Machine-learning estimates, not calculations

## 4H-SiC, $\mathrm{As_{Si}}$–$\mathrm{Te_{Si}}$ complex
ML-HSE06 results
remark: shallow levels aren't counted
ε(+1/0) − E$_{v}$: 3.08 eV

## polar orthorhombic HfO$_{2}$ (Pca2$_{1}$, orthorhombic), $\mathrm{Si_{Hf}}$–$\mathrm{Mn_{i}}$ complex
surrogate HSE06 results
complex binding energy (neutral defects, energy cost of separating the pair): 1.2 eV

## alpha-Al$_{2}$O$_{3}$ (R$\bar{3}$c, rhombohedral), $\mathrm{F_{O}}$–$\mathrm{Fe_{Al}}$ complex
surrogate HSE06 results
complex binding energy (($\mathrm{F_{O}}$–$\mathrm{Fe_{Al}}$)′′′ formed from $\mathrm{F_{O}}$′ + $\mathrm{Fe_{Al}}$′′, energy cost of separating the pair): 1.35 eV